Surrogate-model predictions

ML-r²SCAN predicts that vacancy-mediated Re diffusion on the Hf sublattice in HfO2 (hafnia) in P21/c, No. 14 (monoclinic, triply negative) has a migration barrier of 3.54 eV.
ML-predicted HSE06 gives the Mn-C pair (Mn_i–C_Si) in Si (silicon) a pairing energy (C_Si^{0} + Mn_i^{+} -> (C_Si-Mn_i)^{+}, energy released on pairing) of 0.07 eV.
ML-predicted HSE06 predicts that the Li-Ga pair (LiLa–GaLa) in hexagonal lanthana (remark: shallow levels aren't counted) has an E(0/2−) - E_VBM of 1.4 eV.
ML-predicted r²SCAN gives Hf hopping between interstitial positions in GaSb (gallium antimonide) (singly positive) a migration barrier of 1.56 eV.
surrogate HSE06 gives the W-Mg pair (WIn–MgIn) in CuAu-I ordered InGaAs2 in P-4m2, No. 115 (alloy in an ordered configuration) a pairing energy (Mg_In^{-} + W_In^{3+} -> (Mg_In-W_In)^{2+}, energy released on pairing) of 0.63 eV.
ML-estimated HSE06 predicts that the Cu-Ta pair (Cu_i–Ta_Ga) in GaAs (gallium(III) arsenide) has a pairing energy (E_F at the VBM, energy released on pairing) of -0.39 eV.
ML-estimated HSE06 gives the Na-Ca pair (Na_i–Ca_Ga) in GaN (gallium(III) nitride) a pairing energy (Ca_Ga^{0} + Na_i^{+} -> (Ca_Ga-Na_i)^{+}, energy released on pairing) of 0.31 eV.
surrogate HSE06 gives the Ge-Fe pair (GeAl–FeAl) in alpha-aluminum oxide a pairing energy (Fe_Al^{2-} + Ge_Al^{-} -> (Fe_Al-Ge_Al)^{3-}, energy released on pairing) of -0.33 eV.